{"formula": "monoclinic Ce₅Fe₂O₁₂", "sg": "C2/m", "xc": "ML-DFT (r2SCAN)", "remark": "without LO-TO splitting", "highest phonon wavenumber at q = 0 (without LO–TO splitting) [cm-1]": 605}
{"formula": "monoclinic Cs₃K₂IrO₆", "sg": "C2/m", "xc": "ML-DFT (r2SCAN)", "remark": "without LO-TO splitting", "highest phonon wavenumber at q = 0 (without LO–TO splitting) [cm-1]": 654}
{"formula": "orthorhombic Ge₃Sn", "sg": "Fdd2", "xc": "ML-DFT (r2SCAN)", "remark": "without LO-TO splitting", "highest phonon wavenumber at q = 0 (without LO–TO splitting) [cm-1]": 255}
{"formula": "TaSb3O7", "sg": "P-1", "xc": "ML-DFT (r2SCAN)", "remark": "without LO-TO splitting", "highest phonon wavenumber at q = 0 (without LO–TO splitting) [cm-1]": 878}
{"formula": "monoclinic nickel diphosphide", "sg": "P2₁/c", "xc": "ML-DFT (r2SCAN)", "remark": "without LO-TO splitting", "highest phonon wavenumber at q = 0 (without LO–TO splitting) [cm-1]": 477}
{"formula": "trigonal zinc aluminum selenide", "sg": "P3̄m1", "xc": "ML-DFT (r2SCAN)", "remark": "without LO-TO splitting", "highest phonon wavenumber at q = 0 (without LO–TO splitting) [cm-1]": 460}
{"formula": "monoclinic CdSb₂Te₄", "sg": "C2/m", "xc": "ML-r2SCAN+rVV10", "remark": "without LO-TO splitting", "highest phonon wavenumber at q = 0 (without LO–TO splitting) [cm-1]": 168}
{"formula": "orthorhombic Cu₂GeO₃", "sg": "Cmc2₁", "xc": "ML-DFT (r2SCAN)", "remark": "without LO-TO splitting", "highest phonon wavenumber at q = 0 (without LO–TO splitting) [cm-1]": 817}
{"formula": "orthorhombic Cs₃₀Rb₆Te₆Pd₃Br₂₆Cl₆", "sg": "Cmcm", "xc": "ML-r2SCAN+rVV10", "remark": "without LO-TO splitting", "highest phonon wavenumber at q = 0 (without LO–TO splitting) [cm-1]": 210}
{"formula": "rhombohedral NaAc₂US₆", "sg": "R3", "xc": "ML-r2SCAN+rVV10", "remark": "without LO-TO splitting", "highest phonon wavenumber at q = 0 (without LO–TO splitting) [cm-1]": 331}
{"formula": "monoclinic LiSr₇GdMg₇O₁₆", "sg": "Pm", "xc": "ML-DFT (r2SCAN)", "remark": "without LO-TO splitting", "highest phonon wavenumber at q = 0 (without LO–TO splitting) [cm-1]": 654}
{"formula": "Dion–Jacobson CsBiNb₂O₇", "xc": "ML-DFT (r2SCAN)", "remark": "without LO-TO splitting", "highest phonon wavenumber at q = 0 (without LO–TO splitting) [cm-1]": 925}
{"formula": "triclinic C₂₆H₁₈N₆O₁₂", "sg": "P1̄", "xc": "ML-DFT (r2SCAN)", "remark": "without LO-TO splitting", "highest phonon wavenumber at q = 0 (without LO–TO splitting) [cm-1]": 3209}
{"formula": "monoclinic SrCaPa₂O₇", "sg": "P2₁/c", "xc": "ML-r2SCAN+U", "remark": "without LO-TO splitting", "highest phonon wavenumber at q = 0 (without LO–TO splitting) [cm-1]": 730}
{"formula": "trigonal Ca₂CdTe₃", "sg": "P3̄m1", "xc": "ML-r2SCAN+rVV10", "remark": "without LO-TO splitting", "highest phonon wavenumber at q = 0 (without LO–TO splitting) [cm-1]": 216}
{"formula": "orthorhombic Mg₃BeSn₄As₈", "sg": "Pmmm", "xc": "ML-DFT (r2SCAN)", "remark": "without LO-TO splitting", "highest phonon wavenumber at q = 0 (without LO–TO splitting) [cm-1]": 427}